CaGa2S4 (Fddd), Mn on Ga's site / ML-DFT-HSE06 (remark: further charges may be stable) / acceptor level (0/−) above Ev: 1.04 eV
PtSbSi (Pbca), tin-for-antimony substitution (SnSb) / ML-r²SCAN with HSE06 band edges (remark: further charges may be stable) / acceptor level (0/−) above Ev: 0.00 eV
BaAs2 (P21/c), C on As's site / ML-r²SCAN with HSE06 band edges (remark: further charges may be stable) / acceptor level (0/−) above Ev: 0.54 eV
GdLiMo2O8 (P2/c), lithium antisite on the gadolinium site (LiGd) / ML-r²SCAN with HSE06 band edges (remark: further charges may be stable) / acceptor level (0/−) above Ev: 1.44 eV